Surrogate-model predictions for possibly hypothetical materials.

ML-DFT-r2SCAN gives hexagonal AuScZn₄ (space group P6/mmm, no. 191) a states at Fermi level with spin-orbit coupling of 0.346 per eV per atom.
ML-DFT-r2SCAN gives Mg5PtAu2 (space group Pbam) a states at Fermi level with spin-orbit coupling of 0.298 per eV per atom.